cadmium germanium nitride (CdGeN$_2$) (space group Pna2$_1$, #33), Bi$_{Ge}$ center | an ML model of the study of a defect (r2SCAN, against HSE06's band edges) (remark: further charges may be stable) | defect's formation energy in mid-gap, under the growth that favours it 2.94 eV
In$_{0.6875}$Al$_{0.125}$Ga$_{0.1875}$As/GaSb$_{0.8125}$As$_{0.1875}$ heterostructure on InP(001) | ML-HSE06 with spin–orbit coupling (remark: this method failed a lab check) | hole barrier from the first layer into the second -0.71 eV
Al0.8125Ga0.1875As/In0.8125Ga0.1875P on Zn0.625Cd0.375Se(001) | ML-HSE06 with spin–orbit coupling (remark: this method failed a lab check) | hole barrier from the first layer into the second 0.09 eV
c-BN (001)–Zr$_5$Si$_3$ interface | ML-r2SCAN with HSE06 band edges (remark: this method failed a lab check) | electron barrier 3.13 eV